{"compound": "C15 ZrW2(100)/rhombohedral Y6WO12(10-11) interface", "method": "ML-r2SCAN+rVV10 with HSE06 band edges", "remark": "this method failed a lab check", "Schottky barrier height for electrons [eV]": 0.4}
{"compound": "P63/mmc Ti3Al(10-10) on R-3 NaBiO3(0001)", "method": "ML-r2SCAN+rVV10 with HSE06 band edges", "remark": "this method failed a lab check", "Schottky barrier height for electrons [eV]": -0.6}
{"compound": "bcc chromium(100)/tetragonal InGaP2(001) [zincblende (100)] interface", "method": "ML-r2SCAN+rVV10 with HSE06 band edges", "remark": "this method failed a lab check", "Schottky barrier height for electrons [eV]": 0.9}
{"compound": "orthorhombic nickel germanide (001)/cubic germanium telluride (100) interface", "method": "ML-r2SCAN+rVV10 with HSE06 band edges", "remark": "this method failed a lab check", "Schottky barrier height for electrons [eV]": 0.4}
{"compound": "P6/mmm ScB2(11-20) on F-43m CdS(110)", "method": "ML-r2SCAN+rVV10 with HSE06 band edges", "remark": "this method failed a lab check", "Schottky barrier height for electrons [eV]": 0.0}
{"compound": "I4/mmm TiAl3(001) on Pca21 HfO2(100), fit 2", "method": "ML-r2SCAN+rVV10 with HSE06 band edges", "remark": "this method failed a lab check", "Schottky barrier height for electrons [eV]": 1.5}
{"compound": "cubic Sr3SnO(100)/trigonal magnesium bromide (0001) interface", "method": "ML-r2SCAN+rVV10 with HSE06 band edges", "remark": "this method failed a lab check", "Schottky barrier height for electrons [eV]": 0.2}
{"compound": "hexagonal Ti2GaC(10-10)/cubic boron phosphide (110) interface", "method": "ML-r2SCAN+rVV10 with HSE06 band edges", "remark": "this method failed a lab check", "Schottky barrier height for electrons [eV]": 1.1}
{"compound": "cubic YMg(110)/orthorhombic molybdenum trioxide (100) interface", "method": "ML-r2SCAN+rVV10 with HSE06 band edges", "remark": "this method failed a lab check", "Schottky barrier height for electrons [eV]": 0.2}
{"compound": "I4/mcm Ta5Si3(101) on C2/m MgV2O6(001), fit 2", "method": "ML-r2SCAN+rVV10 with HSE06 band edges", "remark": "this method failed a lab check", "Schottky barrier height for electrons [eV]": 0.5}
{"compound": "orthorhombic nickel monosilicide (111)/cubic strontium selenide (100) interface", "method": "ML-r2SCAN+rVV10 with HSE06 band edges", "remark": "this method failed a lab check", "Schottky barrier height for electrons [eV]": 1.1}
{"compound": "Fdd2 Y3Ge5(001) on F-43m BAs(111)B, fit 2", "method": "ML-r2SCAN+rVV10 with HSE06 band edges", "remark": "this method failed a lab check", "Schottky barrier height for electrons [eV]": 1.4}
{"compound": "Cmcm TaB(010) on I41/amd TiO2(112)", "method": "ML-r2SCAN+rVV10 with HSE06 band edges", "remark": "this method failed a lab check", "Schottky barrier height for electrons [eV]": 0.2}
{"compound": "orthorhombic cobalt digermanide (111)/tetragonal tungsten trioxide (001) interface", "method": "ML-r2SCAN+rVV10 with HSE06 band edges", "remark": "this method failed a lab check", "Schottky barrier height for electrons [eV]": -0.6}
{"compound": "tetragonal NbPd3(112)/α-SnWO4(010) interface", "method": "ML-r2SCAN+rVV10 with HSE06 band edges", "remark": "this method failed a lab check", "Schottky barrier height for electrons [eV]": 0.2}
{"compound": "cubic FeNi3(100)/rhombohedral barium hexafluorogermanate (11-20) interface", "method": "ML-r2SCAN+rVV10 with HSE06 band edges", "remark": "this method failed a lab check", "Schottky barrier height for electrons [eV]": 1.8}
{"compound": "hexagonal cobalt(10-11)/cubic silicon(111) interface, coincidence cell 4", "method": "ML-r2SCAN+rVV10 with HSE06 band edges", "remark": "this method failed a lab check", "Schottky barrier height for electrons [eV]": 0.5}
{"compound": "CsCl-type TmTl(111)/orthorhombic indium phosphate (011) interface", "method": "ML-r2SCAN+rVV10 with HSE06 band edges", "remark": "this method failed a lab check; 4f levels left out", "Schottky barrier height for electrons [eV]": 0.8}
{"compound": "P63/mmc Mg(10-11) on P4/mbm KAlF4(001)", "method": "ML-r2SCAN+rVV10 with HSE06 band edges", "remark": "this method failed a lab check", "Schottky barrier height for electrons [eV]": 4.8}
{"compound": "Pnma Ni3B(011) on Pnma LaBO3(100)", "method": "ML-r2SCAN+rVV10 with HSE06 band edges", "remark": "this method failed a lab check", "Schottky barrier height for electrons [eV]": 3.0}
{"compound": "P-6m2 LiPd(10-11) on R-3m MgAl2Se4(0001)", "method": "ML-r2SCAN+rVV10 with HSE06 band edges", "remark": "this method failed a lab check", "Schottky barrier height for electrons [eV]": 0.0}
{"compound": "P63/mmc Cr2AlC(0001) on Fm-3m CaSe(100)", "method": "ML-r2SCAN+rVV10 with HSE06 band edges", "remark": "this method failed a lab check", "Schottky barrier height for electrons [eV]": 0.3}
{"compound": "marcasite-type nickel diantimonide (010)/zircon-type zirconium silicate (110) interface", "method": "ML-r2SCAN+rVV10 with HSE06 band edges", "remark": "this method failed a lab check", "Schottky barrier height for electrons [eV]": 2.1}
{"compound": "tetragonal dinickel boride (101)/cubic lanthanum oxide (110) interface", "method": "ML-r2SCAN+rVV10 with HSE06 band edges", "remark": "this method failed a lab check", "Schottky barrier height for electrons [eV]": 1.9}